Properties predicted by machine learning for known or invented materials (not calculations)

We ran ML-r2SCAN on MgTiMoO6 [P-31c] (remark: without LO-TO splitting) and found that its top zone-centre optical mode is 789 cm^-1.
We ran ML-r2SCAN on CsGa8Te7Cl11 [P-1, triclinic] and found that its G-modulus is 6 GPa.
When Ta3Fe2Bi2Ir13 (100) [P4/nmm, tetragonal] is calculated with ML-r2SCAN+rVV10, the vacuum work function is 4.4 eV.
We ran ML-HSE06 on SrCaGa4O8 [Imm2] and found that its optical dielectric constant is 3.1.